# Predictions of a model fitted to DFT for known or invented materials

Sr(IO3)2 (strontium iodate) [No. 4] / ML-DFT-r2SCAN / Debye temperature: 255 K
Rh3PdSi4 [Pm] / ML-DFT-r2SCAN / Debye temperature: 480 K
CaVF6 [P-1] / ML-r²SCAN+U / Debye temperature: 285 K
Ba2MoO4(SeO3)2 [No. 62] / ML-DFT-r2SCAN / Debye temperature: 290 K